ML estimates

* YB₃Se₆ (space group Ibam, #72), vacant B site (Va_B): ML-DFT-HSE06 (remark: further charges may be stable) acceptor level (0/-) above Ev 0.69 eV
* (103) CsNiInF₆ surface (space group Imma, #74): ML-r2SCAN+U E_vac − E_VBM 6.80 eV
* non-crystalline Ge₄₈Si₁₇Se₂₁S₁₄ (at.%): ML-r2SCAN+D3 (remark: a learned potential made the glass) formation energy -0.10 eV/atom
* Fm-3m PaN(110) on I4/mmm Hf3Te2(001): ML-r2SCAN+rVV10 (remark: this method failed a lab check) work of interfacial separation 1.15 J m⁻²
* MgS/AlₓGa₁₋ₓAs (x = 0.25) heterostructure (substrate: GaAs(001)): ML-HSE06 + SOC (remark: this method failed a lab check) VBM of MgS relative to Al₀.₂₅Ga₀.₇₅As -2.35 eV
* amorphous Zr57Si24La11Mo8 oxide: ML-r2SCAN+rVV10 (remark: a learned potential made the glass) elastic modulus 101 GPa
* P-4m2 AlInP2(112) [zincblende (110)] on F-43m BeS(110): ML-r2SCAN+rVV10 with HSE06 band edges VBM of AlInP₂ relative to BeS 1.38 eV
* (001) CrIr₂Ag surface (space group P4/mmm, #123): ML-DFT-r2SCAN *NH₃ adsorption energy ΔE from r2SCAN -0.56 eV
* crystalline Nb₃MoC₄/a-HfSiO₄ gate stack: ML-DFT-r2SCAN (remark: a learned potential made the glass) W_sep (unrelaxed) 0.95 J m⁻²
* InₓGa₁₋ₓAs (x = 0.75)/AlAs₁₋ₓSbₓ (x = 0.25) heterostructure (substrate: GaAs(110)): ML-HSE06 + SOC (remark: this method failed a lab check) VBM of In₀.₇₅Ga₀.₂₅As relative to AlAs₀.₇₅Sb₀.₂₅ 0.35 eV
* Ti3Zr6Sb8 (space group R3): ML-DFT-r2SCAN bulk elastic modulus 105 GPa
* MgPd₃ (space group P6₃/mmc, #194): ML-DFT-r2SCAN plasma frequency ωp 4.33 eV